## amorphous Ge17Si4Sb15Se52S12
an ML model of a learned potential results
mass density: 4.1 g cm⁻³

## Ti2V5Mo4 (space group C2/m)
ML-r²SCAN, quasi-harmonic to first order results
mean linear thermal expansion coefficient at 300 K from r2SCAN: 7 ×10⁻⁶ K⁻¹

## Sr3CaAmO6 (space group R-3c), Ca and Am on each other's sites, charge: 0
ML-r²SCAN+U results
antisite pair formation energy (nearby sites): 1.1 eV

## 2L Ni
ML-r²SCAN+rVV10 results
remark: this method failed a lab check
W_sep: 0.40 J/m^2